Calculated results with some random noise added

{"formula": "wurtzite AlN", "sg": "P63mc", "case": "C on N's site next to Hf on Al's site", "xc": "approximate HSE06", "(0/1-) charge transition level above the VBM [eV]": 5.65}